Surrogate-model predictions

compound, method, remark, interface separation energy [J m-2]
hexagonal NiSb(101̄1)/cubic TaN(100) interface, surrogate r2SCAN+rVV10, -, 2.28
tetragonal TlSe(100)/rhombohedral InSe(0001) interface, surrogate r2SCAN+rVV10, -, 0.25
L12 VRh₃(110)/trigonal Ti₂O(011̄1) interface, surrogate r2SCAN+rVV10, -, 4.24
cubic MgPd(110)/hexagonal PdTe(101̄1) interface, surrogate r2SCAN+rVV10, -, 1.69
bcc K(100)/trigonal Sm₂O₂S(011̄1) interface, surrogate r2SCAN+rVV10, this method failed a lab check: work of separation, 0.44
cubic Li₂S(110)/cubic SrTiO₃(110) interface, surrogate r2SCAN+rVV10, -, 1.27
Pm-3m HoRh(110) on Pnma SrIn2O4(001), surrogate r2SCAN+rVV10, this method failed a lab check: work of separation, 2.5
Pm-3m TiTc(100) on I4/mmm Mn3Ga(001), surrogate r2SCAN+rVV10, -, 4.37